According to ML-r2SCAN+rVV10, amorphous germanium-antimony-tellurium (17 at.% Ge, 35 at.% Sb and 48 at.% Te) (remark: a learned potential made the glass) has a ΔE_form of 0.06 eV/atom. According to ML-r2SCAN+rVV10, a-Al17.5B10.2Si10.2O62 (remark: a learned potential made the glass) has a ΔE_form of -2.93 eV/atom. At the ML-r2SCAN+rVV10 level, a-Zr37.4O38.2N24.4 (remark: a learned potential made the glass) shows a ΔE_form of -2.84 eV/atom. At the ML-r2SCAN+rVV10 level, amorphous Al76B24 oxynitride with 32% N (remark: a learned potential made the glass) shows a ΔE_form of -2.42 eV/atom. According to ML-r2SCAN+rVV10, amorphous silicon-carbon-oxygen-hydrogen (12 at.% Si, 43 at.% C, 6 at.% O and 39 at.% H, mass density 2.405 g cm⁻³) (remark: a learned potential made the glass) has a ΔE_form of -0.08 eV/atom. According to ML-r2SCAN, cobalt-zirconium-phosphorus amorphous alloy (64 at.% Co, 30 at.% Zr and 6 at.% P) (remark: a learned potential made the glass) has a ΔE_form of -0.19 eV/atom. According to ML-r2SCAN+rVV10, amorphous Y45La28Si27 oxide (remark: a learned potential made the glass) has a ΔE_form of -3.63 eV/atom. At the ML-r2SCAN+rVV10 level, a-Zn37.9In4.7Sn4.2O53.3 (remark: a learned potential made the glass) shows a ΔE_form of -1.59 eV/atom.